{"compound": "cubic ZnSe(111)A/cubic AlAs(100) heterojunction, lattice match 2", "method": "ML-r²SCAN+rVV10 with HSE06 band edges", "valence band offset of ZnSe with respect to AlAs [eV]": -0.4}
{"compound": "cubic K₂PdCl₆(111)/ZrO₂(110) [P4₂/mnm] heterojunction", "method": "ML-r²SCAN+rVV10 with HSE06 band edges", "valence band offset of K₂PdCl₆ with respect to ZrO₂ [eV]": -0.2}
{"compound": "cubic Ag₃PO₄(110)/orthorhombic ScAlN₂(110) [wurtzite (10-10)] heterojunction", "method": "ML-r²SCAN+rVV10 with HSE06 band edges", "valence band offset of Ag₃PO₄ with respect to ScAlN₂ [eV]": -0.7}
{"compound": "SiC(110) [F4̄3m]/tetragonal Zr₃GeO₈(001) heterojunction", "method": "ML-r²SCAN+rVV10 with HSE06 band edges", "valence band offset of SiC with respect to Zr₃GeO₈ [eV]": 2.6}
{"compound": "rhombohedral KErS₂(101̄4)/orthorhombic InGaN₂(010) [wurtzite (10-10)] heterojunction", "method": "ML-r²SCAN+rVV10 with HSE06 band edges", "remark": "4f levels left out", "valence band offset of KErS₂ with respect to InGaN₂ [eV]": -0.3}
{"compound": "cubic Mg₂Sn(110)/triclinic HfZrO₄(001) [baddeleyite (001)] heterojunction", "method": "ML-r²SCAN+rVV10 with HSE06 band edges", "valence band offset of Mg₂Sn with respect to HfZrO₄ [eV]": 4.7}
{"compound": "trigonal SrZn₂As₂(0001)/rhombohedral As₂Te₃(0001) heterojunction", "method": "ML-r²SCAN+rVV10 with HSE06 band edges", "valence band offset of SrZn₂As₂ with respect to As₂Te₃ [eV]": 0.5}
{"compound": "I-43d Sc4C3(100) on I41/a BaWO4(101)", "method": "ML-r²SCAN+rVV10 with HSE06 band edges", "valence band offset of Sc₄C₃ with respect to BaWO₄ [eV]": 5.6}